| Crystal | Symmetry | Functional | Estimated energy gap [eV] |
|---|---|---|---|
| Pd<sub>3</sub>MgCa<sub>4</sub> | R3 | ML-HSE | 0.00 |
| CaSrCs<sub>2</sub>Cl<sub>6</sub> | Fm-3m | ML-HSE | 6.73 |
| C<sub>7</sub>H<sub>5</sub>Cl<sub>6</sub>OSb | P2<sub>1</sub>/m | ML-HSE | 3.57 |
| Lu2SeSO7 | #4 | ML-HSE | 5.33 |
| Ni<sub>3</sub>FeSe<sub>2</sub>S<sub>4</sub> | C2/m | ML-HSE | 0.00 |
| CdZnS2 | Cmmm | ML-HSE | 2.55 |
| Cd<sub>3</sub>Mg<sub>2</sub>Se<sub>5</sub> | P-43m | ML-DD-RSH-CAM with spin-orbit coupling | 2.81 |
| Fe21Mo8N30 | P63mc | ML-HSE | 0.05 |
| Ba<sub>5</sub>O<sub>6</sub> | C2/m | ML-HSEsol | 3.43 |
| VAg<sub>5</sub>Se<sub>4</sub>F<sub>2</sub> | P1 | ML-HSE | 0.80 |
| Sr<sub>6</sub>Ba<sub>2</sub>H<sub>3</sub>I<sub>12</sub>Cl | C2/m | ML-HSE | 4.46 |
| Sr20O8(AsO3)5(AsO4)3 | P1 | ML-HSEsol | 3.59 |